A fitted model's guesses for known or invented materials:

Within ML-r2SCAN+rVV10 with HSE06 band edges, Fd-3m NdPt2(110) on I4122 CdAs2(100) (remark: this method failed a lab check; 4f levels left out) is found to have a Schottky barrier Φ$_{n}$ of 0.13 eV. amorphous Mn60N18Si22 at 3.055 g/cm³ was studied in ML-r2SCAN+rVV10 (remark: a learned potential made the glass), where its Young's modulus E equals 252 GPa. Within ML-DFT-HSE06, Mg$_{4}$ZrSO$_{5}$ (P2/c) is found to have a high-frequency relative permittivity of 3.72. Within ML-DFT-r2SCAN, the (111) surface of Pd$_{3}$Tc (I4/mmm) is found to have a workfunction of 4.69 eV. Within ML-DFT-r2SCAN, InVO3 (P2/c) is found to have a heat of formation of -2.21 eV atom⁻¹. La2BeAl2O7 (P1) was studied in ML-DFT-HSE06, where its predicted E$_{g}$ equals 5.66 eV. Within ML-DFT-HSE06, a Cu-on-S antisite defect in Ag$_{2}$CuPS$_{4}$ (I-4) (remark: further charges may be stable) is found to have a (-/0) thermodynamic transition level above the valence band edge of 1.45 eV. The (111) surface of La$_{3}$Cr (P4$_{2}$/n) was studied in ML-DFT-PBEsol, where its workfunction equals 2.93 eV. Within ML-DFT-r2SCAN, the (10-2) surface of KPbPSe$_{4}$ (P2$_{1}$/m) is found to have an ionization potential of 4.88 eV. Within ML-r2SCAN+U, CdMnO(PO$_{4}$) (C2/c) (temperature: 300 K) is found to have an isotopically pure κ$_{ph}$ of 2.28 W/(m·K). Be2SiS4 (P-42m) (at 300 K) was studied in ML-DFT-r2SCAN, where its isotopically pure κ$_{ph}$ equals 37 W/(m·K). YGe$_{3}$ (010) [Cmcm] grown on ZrOS (110) [P2$_{1}$3], coincidence cell 2 was studied in ML-r2SCAN+rVV10 (remark: this method failed a lab check), where its work of interfacial separation equals 1.63 J/m^2. Y$_{2}$(CN$_{2}$)$_{3}$ (R-3c) was studied in ML-DFT-r2SCAN, where its ε$_{s}$ equals 8.8. In0.25Ga0.75As0.25Sb0.75/Al0.6875Ga0.3125Sb on InAs(001) was studied in ML-HSE06 + SOC (remark: this method failed a lab check), where its CBO (Al$_{0.6875}$Ga$_{0.3125}$Sb relative to In$_{0.25}$Ga$_{0.75}$As$_{0.25}$Sb$_{0.75}$) equals 0.76 eV. Within ML-DFT-r2SCAN, melt-quenched amorphous Ag$_{34}$As$_{8}$S$_{47}$Se$_{11}$ (remark: a learned potential made the glass) is found to have an ε$_{s}$ of 16.3. The (100) surface of Pt$_{3}$Mg$_{4}$Sn$_{4}$ (Amm2) was studied in an ML model of the study of adsorption in HSE06 (starting from r2SCAN+rVV10's structures), where its HSE06 adsorption energy of H equals -0.22 eV.